Estimated by a model fitted to DFT

rhombohedral AlLaO3, Al-site Mn next to O-site N (Mn_{Al}–N_{O}) by surrogate DFT-HSE06 → E_b for Mn_{Al}[2+] + N_{O}[3+] -> (Mn_{Al}–N_{O})[5+] (energy released on pairing) -0.35 eV
zinc-blende GaAs (F-43m), Ga-site Si next to Mn in an interstitial position (Si_{Ga}–Mn_{i}) by ML-DFT-HSE06 → E_b for E_F at the CBM (energy released on pairing) 0.19 eV
ferroelectric orthorhombic HfO2, Hf-site Be next to H in an interstitial position (Be_{Hf}–H_{i}) by ML-DFT-HSE06 → E_b for neutral pair from neutral constituents (energy released on pairing) 5.3 eV
tetragonal TiSrO3 (I4/mcm), Ti-site Zn next to an O vacancy (Zn_{Ti}–V_{O}) by ML-estimated DFT-HSE06 → E_b for E_F at the CBM (energy released on pairing) 0.45 eV
diamond cubic Si (Fd-3m), substitutional Te impurity next to Li in an interstitial position (Te_{Si}–Li_{i}) by estimated DFT-HSE06 → E_b for E_F at the VBM (energy released on pairing) -0.74 eV
low quartz (SiO2), Si-site Zn next to a native Si interstitial (Zn_{Si}–Si_{i}) by ML-predicted DFT-HSE06 → E_b for E_F at the VBM (energy released on pairing) 3.68 eV
zinc-blende AlAs, Al-site Be next to Al-site Nb (Be_{Al}–Nb_{Al}) by estimated DFT-HSE06 → E_b for E_F at the VBM (energy released on pairing) 0.66 eV
monoclinic ZrO2 (P2_1/c), Zr-site Cd next to Zr-site In (Cd_{Zr}–In_{Zr}) by estimated DFT-HSE06 → E_b for Cd_{Zr}[0] + In_{Zr}[-] -> (Cd_{Zr}–In_{Zr})[-] (energy released on pairing) 0.52 eV
4H-SiC (P63mc), P on C's site next to interstitial Li by estimated DFT-HSE06 → E_b for P_{C}[+] + Li_{i}[-] -> (P_{C}–Li_{i})[0] (energy released on pairing) 0.9 eV
zincite (ZnO), Zn-site Hf next to Zn-site Li (Hf_{Zn}–Li_{Zn}) by ML-predicted DFT-HSE06 → E_b for Hf_{Zn}[2+] + Li_{Zn}[-] -> (Hf_{Zn}–Li_{Zn})[+] (energy released on pairing) 1.11 eV
wurtzite AlN, Al-site Fe next to an Al vacancy (Fe_{Al}–V_{Al}) by ML-predicted DFT-HSE06 → E_b for E_F at the CBM (energy released on pairing) -1.28 eV
zinc-blende InP (F-43m), In-site Al next to In-site Zn (Al_{In}–Zn_{In}) by ML-predicted DFT-HSE06 → E_b for neutral pair from neutral constituents (energy released on pairing) -0.03 eV
2H-WS2 (P6_3/mmc), S-site F next to W-site Y (F_{S}–Y_{W}) by ML-predicted DFT-HSE06 → E_b for neutral pair from neutral constituents (energy released on pairing) 2.34 eV
MgO (Fm-3m), Mg-site P next to a Mg vacancy (P_{Mg}–V_{Mg}) by ML-estimated DFT-HSE06 → E_b for P_{Mg}[3+] + V_{Mg}[-] -> (P_{Mg}–V_{Mg})[2+] (energy released on pairing) 2.12 eV
diamond-cubic Ge, substitutional Se impurity next to a substitutional Zn impurity (Se_{Ge}–Zn_{Ge}) by ML-estimated DFT-HSE06 → E_b for Se_{Ge}[2+] + Zn_{Ge}[2-] -> (Se_{Ge}–Zn_{Ge})[0] (energy released on pairing) 1.61 eV
ZnTe (F-43m), Zn vacancy next to Be in an interstitial position (V_{Zn}–Be_{i}) by estimated DFT-HSE06 → E_b for V_{Zn}[2-] + Be_{i}[2+] -> (V_{Zn}–Be_{i})[0] (energy released on pairing) 2.12 eV